{"formula": "Ga5BiP4", "sg": "I-4", "xc": "ML-r2SCAN+SOC", "hole-band spin splitting [meV]": 0.1}
{"formula": "Zn5NiO6", "sg": "C2/m", "xc": "ML-r2SCAN+U and HSE06", "electronic part of the polarisability (α_el) [Å³ per formula unit]": 14}